Approximate values from a learned model for possibly hypothetical materials (not calculations)

Calculations on La4GeSbI2 (space group C2) with ML-r2SCAN+rVV10 yield a N(EF) with SOC of 0.441 per eV per atom. With ML-r2SCAN+rVV10, we obtain for RbPtYbTe3 (rubidium platinum ytterbium telluride) (space group Cmcm, #63) a N(EF) with SOC of 0.82 per eV per atom.